Rough figures, taken from calculations and perturbed at random.

The approximate HSE06 data give the E_m (3D) for migration of the Zr interstitial in diamond-cubic carbon (Fd3̄m, q = 0) (remark: r2SCAN's barrier changed by +0.37 eV from the smaller supercell to the larger, so it may not be converged in the cell's size) as 3.21 eV.
With exchange and correlation described by approximate r²SCAN, the migration barrier along [0 0 1] for migration of the Cl interstitial in orthorhombic disilicon dinitride oxide (Cmc2₁, q = +1) is 1.00 eV.
Property: migration barrier along [0 0 1]; system: migration of the B interstitial in ordered ferroelectric HZO (Pc, q = -1); approximate HSE06 value: about 1.59 eV.
Result for migration of the F interstitial in bulk 2H-tungsten diselenide (P6₃/mmc, q = -1) (remark: r2SCAN's barrier changed by -0.10 eV from the smaller supercell to the larger, so it may not be converged in the cell's size), approximate r²SCAN level, ΔE_m for migration in the (0 0 1) plane: 1.4 eV.
Here the ΔE_m for migration in the (0 0 1) plane for Ru migration by the interstitial mechanism in La2O3 (P-3m1, hexagonal, charge +2) (remark: If the spin changes on the way, to 2 unpaired electrons, the barrier in r2SCAN could be as low as 2.71 eV; If the spin changes on the way, to 2 unpaired electrons, the barrier in HSE06 could be as low as 2.69 eV) is given by approximate r²SCAN as about 3.4 eV.
Based on approximate HSE06, the migration barrier along [0 0 1] for migration of the C interstitial in rutile titanium dioxide (P4₂/mnm, q = +4) is estimated at 0.83 eV.
